Estimated by a model fitted to DFT

ML-predicted HSE06 gives Cl on the N site beside B on the Ga site in wurtzite GaN a binding energy at E_F = the conduction band's bottom of 1.26 eV.
ML-estimated HSE06 gives the Be-on-In substitution as a nearest neighbour of the B-on-In substitution in zinc-blende InP a binding energy (positive if they attract) (B_In(0) + Be_In(-1) + 2 h⁺ → B_In–Be_In(+1)) of -0.03 eV.
ML-HSE06 predicts that Br interstitial [-1] in cubic BN has a hopping barrier for long-range diffusion of 2.47 eV.
surrogate HSE06 gives a nearest-neighbor pair of an oxygen interstitial and a V_Hf vacancy in polar orthorhombic HfO2 an association energy for v_Hf(-2) + O_i(0) → v_Hf–O_i(-2) of 1.95 eV.
surrogate HSE06 gives interstitial Co [0] in ZnTe in F-43m (zinc-blende) an activation energy for migration of 0.3 eV.
ML-r2SCAN predicts that Fe hopping via vacancies in Ge in Fd-3m (diamond-cubic, on Ge's site, paired with a vacancy of Ge, charge +2) has a long-range migration barrier of 1.14 eV.
surrogate HSE06 gives the As_O-Sr_Si pair in quartz (SiO2) in P3221 a binding energy of the complex formed via As_O(0) + Sr_Si(-1) → As_O–Sr_Si(-1) of 3.87 eV.
surrogate HSE06 gives Be on Hf's site next to a vacancy of Si in hafnon, HfSiO4 (remark: shallow levels aren't counted) a 0/-1 thermodynamic level (from VBM) of 1.66 eV.